Re<sub>2</sub>In<sub>4</sub>Al<sub>2</sub>Cl<sub>5</sub>O<sub>13</sub> (No. 15), In interstitial (In<sub>i</sub>) by ML-HSE06 hybrid DFT (remark: further charges may be stable) => (0/1-) level relative to the valence band maximum 1.9 eV
Sn<sub>2</sub>CsI<sub>5</sub> (No. 65), Sr incorporated on the Cs sublattice (SrCs) by ML-HSE06 hybrid DFT (remark: further charges may be stable) => (0/1-) level relative to the valence band maximum 1.2 eV
RuRhLa<sub>2</sub>O<sub>8</sub> (No. 2), vacant O site (VO) by ML-PBE0 (remark: further charges may be stable) => (0/1-) level relative to the valence band maximum 1.3 eV
ULi<sub>4</sub>O<sub>5</sub> (No. 87), N incorporated on the O sublattice (NO) by ML-r2SCAN with HSE06 band edges (remark: further charges may be stable) => (0/1-) level relative to the valence band maximum 1.7 eV
ordered K<sub>2</sub>AgIn<sub>0.5</sub>Al<sub>0.5</sub>As<sub>2</sub> (No. 23), N incorporated on the As sublattice (NAs) by ML-r2SCAN+rVV10 with HSE06 band edges (remark: further charges may be stable) => (0/1-) level relative to the valence band maximum 1.0 eV
Np<sub>2</sub>TeS<sub>2</sub> (No. 166), Pb incorporated on the Np sublattice (PbNp) by ML-HSE06 hybrid DFT (remark: further charges may be stable) => (0/1-) level relative to the valence band maximum 0.3 eV
SrBiO2Cl (Cmcm), Sn on Bi's site by ML-HSE06 hybrid DFT (remark: further charges may be stable) => (0/1-) level relative to the valence band maximum 2.1 eV
C<sub>2</sub>H<sub>3</sub>InO<sub>5</sub> (No. 1), Mg incorporated on the C sublattice (MgC) by ML-r2SCAN with HSE06 band edges (remark: further charges may be stable) => (0/1-) level relative to the valence band maximum 2.7 eV
cubic calcium fluoride, H interstitial (H<sub>i</sub>) by ML-HSE06 hybrid DFT (remark: further charges may be stable) => (0/1-) level relative to the valence band maximum 6.4 eV
olivine-type Ca<sub>2</sub>SiSe<sub>4</sub>, P incorporated on the Si sublattice (PSi) by ML-r2SCAN+rVV10 with HSE06 band edges (remark: further charges may be stable) => (0/1-) level relative to the valence band maximum 2.3 eV
BaGeTeO<sub>6</sub> (No. 188), Sb incorporated on the Te sublattice (SbTe) by ML-r2SCAN with HSE06 band edges (remark: further charges may be stable) => (0/1-) level relative to the valence band maximum 1.8 eV
Ag<sub>2</sub>GeTe<sub>2</sub>S (No. 36), Al incorporated on the Ge sublattice (AlGe) by ML-HSE06 hybrid DFT (remark: further charges may be stable) => (0/1-) level relative to the valence band maximum 0.1 eV
NbCuS<sub>3</sub> (No. 62), W incorporated on the Nb sublattice (WNb) by ML-HSE06 hybrid DFT (remark: further charges may be stable) => (0/1-) level relative to the valence band maximum 1.0 eV
SnCdCu<sub>2</sub>Se<sub>2</sub>S<sub>2</sub> (No. 5), Cl incorporated on the Se sublattice (ClSe) by ML-r2SCAN with HSE06 band edges (remark: further charges may be stable) => (0/1-) level relative to the valence band maximum 0.9 eV
SnMnBaSe<sub>4</sub> (No. 1), vacant Sn site (VSn) by ML-HSE06 hybrid DFT (remark: further charges may be stable) => (0/1-) level relative to the valence band maximum 1.4 eV
AlScZnO<sub>4</sub> (No. 63), Zn-on-Al antisite (ZnAl) by ML-DD-RSH-CAM (remark: further charges may be stable) => (0/1-) level relative to the valence band maximum 2.0 eV